Surrogate-model predictions

The Ti–P complex (Ti_In–P_In) in CuAu-type In₀.₅Ga₀.₅As (ordered alloy phase) was studied in ML-estimated DFT-HSE06 (remark: shallow levels aren't counted), where its (+2/+1) level relative to the valence band maximum equals 0.25 eV.